A fitted model's guesses

ML-r²SCAN run on Ag1 Ca5 Sn2 (No. 65) finished: plasma frequency = 1.72 eV
ML-r²SCAN run on Ga3 In2 Si1 Y3 (No. 38) finished: bulk modulus = 73 GPa
ML-r2SCAN with hybrid band edges run on a-Y₀.₉Hf₀.₁O₁.₅₅ in contact with SiGe (remark: a learned potential made the glass; this method failed a lab check) finished: electron barrier = 1.96 eV
ML-r2SCAN with HSE06's shift run on amorphous Ge₂₄Si₄₂Te₃₄ (remark: a learned potential made the glass; this method failed a lab check) finished: estimated Tauc gap = 0.72 eV
ML-r2SCAN+rVV10 run on amorphous germanium zinc silicon oxide (Zn/(Ge+Zn+Si) = 0.14, Si/(Ge+Zn+Si) = 0.05) (remark: a learned potential made the glass) finished: density = 3.85 g/cm³
ML-r2SCAN+rVV10 with HSE06 band edges run on Ba₃SiO₅(001) [I4/mcm] on a PtF₄(010) [Fdd2] substrate finished: valence offset (film less substrate) = 1.54 eV
ML-r2SCAN+D3 run on amorphous Si25As11Te64 (remark: a learned potential made the glass) finished: formation energy = 0.04 eV/atom
ML-r²SCAN run on In3 Mg1 Sc4 (No. 139), In–Mg antisite pair, charge: 0 finished: energy to exchange two nearby atoms = 0.09 eV
ML-HSE run on BeTeP (Pna21) finished: estimated band gap = 1.35 eV
ML-r2SCAN+rVV10 with HSE06 band edges run on AgZnInSe3 (Cm), Gd on Zn's site, in the growth that favours it most (remark: further charges may be stable) finished: formation energy with Fermi level in mid gap = 1.24 eV
ML-r²SCAN run on Ge9 Hf7 Y2 Zn1 (No. 11) finished: phonon-limited resistivity at 300 K = 41.3 μΩ cm
ML-r2SCAN+rVV10 with HSE06 band edges run on Co(100) [Fm3̄m] on a SiO₂(101̄0) [P3₂21] substrate, lattice match 2 (remark: this method failed a lab check) finished: electron barrier = 3.71 eV